Predictions of a model fitted to DFT for materials that may not exist (not first-principles results).

With ML-r2SCAN+rVV10 with HSE06 band edges, we obtain for Se on As's site in InAs (F-43m) (remark: further charges may be stable) a transition level above valence band (+1/0) of 0.4 eV.
With ML-hybrid DFT (HSE06), we obtain for F substituting for S in Zn2SiS2 (Cm, #8) (remark: further charges may be stable) a transition level above valence band (+1/0) of 1.4 eV.
Calculations on Nb substituting for U in UCu2W3Se7S2 (Cc, #9) with ML-hybrid DFT (HSE06) (remark: further charges may be stable) yield a transition level above valence band (+1/0) of 0.4 eV.
Calculations on Sb substituting for Ge in GeSe2 (I-42d, #122) with ML-r2SCAN+rVV10 with HSE06 band edges (remark: further charges may be stable) yield a transition level above valence band (+1/0) of 1.1 eV.
With ML-hybrid DFT (HSE06), we obtain for a Sb self-interstitial in CuMoSbS3 (P2_12_12_1, #19) (remark: further charges may be stable) a transition level above valence band (+1/0) of 0.7 eV.
Calculations on P substituting for Si in Cd3SiO5 (P4_2/mcm, #132) with ML-hybrid DFT (HSE06) (remark: further charges may be stable) yield a transition level above valence band (+1/0) of 2.5 eV.
Calculations on Sn on Ba's site in BaSnO3 (R3c) with ML-r2SCAN with HSE06 band edges (remark: further charges may be stable) yield a transition level above valence band (+1/0) of 1.9 eV.
Calculations on C substituting for N in BaMg3TiN4 (Cm, #8) with ML-r2SCAN with HSE06 band edges (remark: further charges may be stable) yield a transition level above valence band (+1/0) of 0.6 eV.